Values estimated by a neural network:

When the (013) surface of V2Ir5Pt in Amm2 is calculated with ML-DFT (r2SCAN), the surface energy is 2.83 J/m². We ran ML-r2SCAN+rVV10 on TlTe(111) in Fm-3m and found that its surface energy is 0.37 J/m². We ran ML-DFT (r2SCAN) on LaRuSn2(011) in Cmcm and found that its surface energy is 0.93 J/m². When P2Br4(100) in P-1 is calculated with ML-r2SCAN+rVV10, the surface energy is 0.13 J/m².